Surrogate-model predictions

According to ML-r2SCAN+rVV10, a PdSi (011)/Mo (110) junction has a separation work of 3.83 J m⁻².

According to ML-r2SCAN+rVV10, a MoSi2 (001)/ScSe (100) junction has a separation work of 1.86 J m⁻².

At the ML-r2SCAN+rVV10 level, Zr (0001)/Sr-terminated SrHfO3 (101) (remark: this method failed a lab check: a work of adhesion's change between two substrates) shows an ideal work of separation (W_sep) of 1.58 J m⁻².

At the ML-r2SCAN+rVV10 level, a Cu2O (110)/Gd2Sn2O7 (110) junction shows a separation work of 1.32 J m⁻².

According to ML-r2SCAN+rVV10, a Mo2B (001)/YGe (001) junction has a separation work of 2.84 J m⁻².

According to ML-r2SCAN+rVV10, a Ti2C (110)/SiC (110) (F-43m) junction (remark: this method failed a lab check: work of separation) has a separation work of 5.03 J m⁻².

According to ML-r2SCAN+rVV10, a NbIr3 (110)/Cu2ZnGeSe4 (001) junction (remark: this method failed a lab check: work of separation) has a separation work of 2.38 J m⁻².

At the ML-r2SCAN+rVV10 level, P4/mbm Ta3B2(110) on R-3 MgTiO3(0001) (remark: this method failed a lab check: work of separation) shows a separation work of 2.19 J m⁻².

According to ML-r2SCAN+rVV10, a ZnSe (110)/HgCdO2 (11-1) junction has a separation work of 0.64 J m⁻².

At the ML-r2SCAN+rVV10 level, a Li (110)/Rh2P (110) junction shows a separation work of 2.61 J m⁻².

At the ML-r2SCAN+rVV10 level, an In (001)/hexagonal La (0001) junction shows a separation work of 2.05 J m⁻².

According to ML-r2SCAN+rVV10, Fm-3m Al(111) on R-3m MoB2(10-11) has a separation work of 3.51 J m⁻².

At the ML-r2SCAN+rVV10 level, a Ti5Al2C3 (0001)/PtSn2 (111) junction shows a separation work of 2.81 J m⁻².

According to ML-r2SCAN+rVV10, a Ta2O5 (100)/Na3P (0001) junction has a separation work of 0.84 J m⁻².

At the ML-r2SCAN+rVV10 level, Ca (111)/Li3PO4 (110) (remark: this method failed a lab check: a work of adhesion's change between two substrates) shows an ideal work of separation (W_sep) of 0.48 J m⁻².

At the ML-r2SCAN+rVV10 level, a ScSi (010)/CuAlSe2 (110) junction (remark: this method failed a lab check: work of separation) shows a separation work of 1.36 J m⁻².

At the ML-r2SCAN+rVV10 level, Pm-3m FeCo(110) on R-3m BaSiF6(11-20) (remark: this method failed a lab check: work of separation) shows a separation work of 0.48 J m⁻².

At the ML-r2SCAN+rVV10 level, Pm-3m YbPd(110) on P63/mmc ZrNi3(10-10) shows a separation work of 3 J m⁻².

According to ML-r2SCAN+rVV10, Cmcm YGe3(021) on R-3m LiPb(10-11) has a separation work of 1.31 J m⁻².

At the ML-r2SCAN+rVV10 level, a BaS (100)/AgLaOS (001) junction shows a separation work of 1.06 J m⁻².

According to ML-r2SCAN+rVV10, a Ta4N5 (001)/Ti5Si4 (001) junction has a separation work of 3.12 J m⁻².

According to ML-r2SCAN+rVV10, a CoSn2 (110)/ZnO2H2 (001) junction (remark: this method failed a lab check: work of separation) has a separation work of 0.91 J m⁻².

At the ML-r2SCAN+rVV10 level, a cubic La (110)/NaScO2 (0001) junction (remark: this method failed a lab check: work of separation) shows a separation work of 1.32 J m⁻².

According to ML-r2SCAN+rVV10, P63/mcm Sc5Ge3(0001) on Fm-3m AgBr(111) (remark: this method failed a lab check: work of separation) has a separation work of 2.05 J m⁻².